Estimates from a network trained on simulations for possibly hypothetical materials:

Task: estimate the ML-DFT (r2SCAN) result for Ag₁₀Ni₇Cu₆La₃ (I-42m, no. 121).
Answer: unscreened plasma energy of free electrons 3.1 eV